Estimated by a model fitted to DFT

ML-HSE06 hybrid DFT predicts that Ti_Ga-N_As in GaAs (gallium arsenide) (remark: shallow levels aren't counted) has a (0/−1) thermodynamic transition level below the conduction band edge of 0.03 eV.

surrogate HSE06 hybrid DFT gives Ti_Si-Cu_Si in 4H-silicon carbide (P63mc) (remark: shallow levels aren't counted) a (−1/−2) thermodynamic transition level above the valence band edge of 1.41 eV.

surrogate r2SCAN meta-GGA predicts that La migration by the vacancy mechanism in GaP (F-43m) (zinc-blende, on Ga's site, paired with a vacancy of Ga, charge -3) has a migration barrier of 2.5 eV.

surrogate HSE06 hybrid DFT predicts that As_Si-Ag_Si in Si (silicon) has an association energy (EF at midgap, positive if bound) of 0.84 eV.

estimated HSE06 hybrid DFT predicts that Ni_i-Cu_Si in Si2N2O (disilicon dinitride oxide) (Cmc21) has an association energy (neutral defects, positive if bound) of 3.56 eV.

ML-HSE06 hybrid DFT gives Be_i-Mg_Zn in ZnSe (zinc selenide) an association energy (EF at the CBM, positive if bound) of 0.14 eV.

ML-predicted r2SCAN meta-GGA predicts that migration of the N interstitial in β-gallium(III) oxide (singly negative) has a migration barrier of 1.4 eV.

ML-estimated HSE06 hybrid DFT predicts that Al on Hf's site next to Lu on Hf's site in monoclinic HfO2 (P21/c) has an association energy (EF at the CBM, positive if bound) of -0.01 eV.